| Formula | Symmetry | Case | Theory | Remark | Transition level above valence band (0/-1) [eV] |
|---|---|---|---|---|---|
| HgCu2Se2 | #4 | vacancy on the Se sublattice | ML-DD-RSH-CAM | further charges may be stable | 1.13 |